ML-DFT (r2SCAN) predicts that the (001) surface of Y3AlC3 [Pmma] has a work function of 3.26 eV.
ML-DFT (r2SCAN) predicts that Rh$_{2}$Fe$_{2}$Sc$_{2}$La$_{9}$(0 0 1) surface [Cm] has a work function of 2.66 eV.
ML-hybrid DFT (HSE06) predicts that $\mathrm{Ag_{Zn}}$ in ZnS [F$\bar{4}$3m] (remark: further charges may be stable) has a transition level above valence band (0/-1) of 0.72 eV.
ML-DFT (r2SCAN) gives Ni$_{5}$Co$_{8}$ [R$\bar{3}$m] a bulk modulus of 214 GPa.
ML-DFT (r2SCAN) gives AgGaCr$_{2}$O$_{8}$·2H$_{2}$O [P$\bar{1}$] a predicted band gap of 1.67 eV.
ML-HSE06 + SOC predicts that the Zn$_{0.5}$Hg$_{0.5}$Te–Zn$_{0.1875}$Mg$_{0.8125}$S$_{0.0625}$Te$_{0.9375}$ heterointerface, (001) orientation, at the in-plane lattice constant of CdTe (remark: this method failed a lab check) has an electron barrier from the first layer into the second of 1.17 eV.
ML-DFT (r2SCAN) predicts that a-Al$_{2}$O$_{3}$ with a crystalline Nb$_{3}$HfC$_{4}$ overlayer (remark: a learned potential made the glass; this method failed a lab check) has an effective work function of 3.99 eV.
ML-DFT (r2SCAN) predicts that InLuK$_{2}$P$_{4}$O$_{14}$(0 1 0) surface [Cc] has an ionization energy of 6.38 eV.
ML-r²SCAN+rVV10 gives non-crystalline TaFeSiH (atomic ratio Ta:Fe:Si:H = 25:10:47:18, mass density 2.181 g cm⁻³) (remark: a learned potential made the glass) a Young's modulus of 141 GPa.
ML-r²SCAN+rVV10 gives non-crystalline In$_{30.4}$Sn$_{5.4}$Ga$_{3.1}$O$_{61.1}$ (remark: a learned potential made the glass) a density of 6.75 g/cm³.
ML-DFT (r2SCAN) gives Mn dissolved in Ti at 850 K a free energy of segregation to grain boundaries of -0.17 eV.
ML-RPBE predicts that Cu$_{9}$AgTe$_{6}$Pt$_{2}$S$_{4}$(1 1 1) surface [Fd$\bar{3}$m] has an adsorption energy of O by RPBE of 1.52 eV.
ML-DFT (r2SCAN) gives the (111) surface of RaTiO3 [Pm-3m] a surface energy of 1.02 J/m2.
ML-hybrid DFT (HSE06) predicts that Sr3BiRhO6 [R-3c] has an electronic permittivity of 4.80.
ML-DFT (r2SCAN) gives neutral $\mathrm{Va_{V}}$ in V$_{2}$B$_{3}$C$_{2}$ [Imm2] (V-rich) a defect formation energy of 3.61 eV.
ML-HSE06 + SOC predicts that the Al$_{0.5625}$Ga$_{0.4375}$As$_{0.875}$Sb$_{0.125}$–Ga$_{0.375}$Al$_{0.625}$P heterointerface, (001) orientation, at the in-plane lattice constant of GaAs$_{0.5625}$P$_{0.4375}$ (remark: this method failed a lab check) has an electron barrier from the first layer into the second of -0.26 eV.
ML-r²SCAN+rVV10 with HSE06 band edges gives platinum(001) on lanthanum phosphate (010) an electron barrier of 4.53 eV.
ML-r²SCAN+rVV10 with HSE06 band edges gives bcc tungsten(110)/tetragonal CuBSe$_{2}$(101) (remark: this method failed a lab check) an electron barrier of 1.63 eV.
an ML model of the study of adsorption in HSE06+D4 (starting from r²SCAN's structures) gives Zn$_{3}$Ni$_{20}$N$_{6}$(1 1 1) surface [Fm$\bar{3}$m] an adsorption energy of N by HSE06+D4 of -0.27 eV.
ML-DFT (LDA) gives SnCoMn$_{2}$C(3 1 $\bar{1}$) surface [C2/m] a surface energy of 1.93 J/m2.
ML-DFT (r2SCAN) predicts that HfSi3 on amorphous Al2O3 (remark: a learned potential made the glass) has a unrelaxed work of separation of 1.31 J/m².
ML-r²SCAN+rVV10 predicts that TlSbO$_{3}$ [P6$_{3}$22] has a shear modulus of 24.0 GPa.
ML-r²SCAN with HSE06's shift predicts that non-crystalline B$_{36.8}$Al$_{3.2}$O$_{60}$ (remark: a learned potential made the glass; this method failed a lab check) has a predicted Tauc gap of 7.85 eV.
ML-DFT (r2SCAN) gives the (010) surface of BaSr3Bi4F20 [Pmn21] a surface energy of 0.40 J/m2.
ML-DFT (r2SCAN) predicts that a-NiTaB (atomic ratio Ni:Ta:B = 58:14:28) (remark: a learned potential made the glass; the modulus is about 15% above a fully relaxed glass's) has a Young's modulus of 175 GPa.
ML-DFT (r2SCAN) gives Cr$_{2}$LaS$_{4}$ [Pnma] a predicted band gap of 0.00 eV.
an ML model of a dielectric-dependent hybrid + SOC predicts that the NaSb$_{0.5}$Ta$_{0.5}$O$_{3}$–KNb$_{0.5}$Ta$_{0.5}$O$_{3}$ heterointerface, (001) orientation, at the in-plane lattice constant of KTa$_{0.25}$Sb$_{0.75}$O$_{3}$ (remark: this method failed a lab check) has an electron barrier from the first layer into the second of -1.28 eV.
ML-HSE06 + SOC gives the Ge$_{0.53125}$Si$_{0.46875}$–Ga$_{0.9375}$Al$_{0.0625}$Sb heterointerface, (001) orientation, at the in-plane lattice constant of GaSb (remark: this method failed a lab check) an electron barrier from the first layer into the second of 0.83 eV.
ML-DFT (PBEsol) predicts that AuPt$_{2}$PdO$_{6}$ [Amm2] has a bulk modulus of 199 GPa.
ML-HSE06 on a learned potential's paths gives sulfur diffusing interstitially in ordered BeSe$_{0.5}$S$_{0.5}$ [Pna2$_{1}$] (path: the easiest) a migration barrier of 0.44 eV.
ML-r²SCAN and HSE06 gives AmLi$_{2}$Cs$_{2}$O$_{5}$ [P$\bar{1}$] a static permittivity of 10.7.
ML-rev-vdW-DF2 predicts that ordered CsGeTe$_{4.5}$S$_{0.5}$ [Pnma] has a predicted band gap of 0.62 eV.